Estimates, from a fitted model

# ML-estimated Young's modulus E [GPa]; ML-estimated Debye temperature [kelvin]; ML-estimated melting point [kelvin]; ML-estimated bulk modulus B [GPa]; ML-estimated average volume per atom [Å³/atom]
TiV2O7, 95 435 1414 58 15.24
AlH9C3, 14.6 328 304 8 10.14
V3Al2NiRu, 220 459 1617 170 13.55
Hf0.1Zr4Ti0.9CN4, 406 632 3102 240 11.85
Co0.8Ir0.2S2, 151 412 1383 100 14.85
Co2.6Pt2.4Zn8, 144 294 1110 140 13.95
Ti0.83V0.17C [Fm-3m], 467 903 3016 250 10.23
CoZrWC3, 396 576 2240 280 10.44
Hf0.85W0.15C, 457 545 3682 260 12.13
AlRh2, 216 382 1880 210 13.65
RbSm0.85Gd0.15O2, 107 318 1997 79 18.30
Al2.4CoSi0.6, 206 572 1417 130 13.82
Zr0.93Hf0.07C0.87, 385 660 3436 220 13.55
YN6 [Fddd], 63 370 859 52 14.00
TbSi1.85Ni2P0.15, 190 423 1882 140 14.88
Cr3Hg7, 57 152 811 58 19.73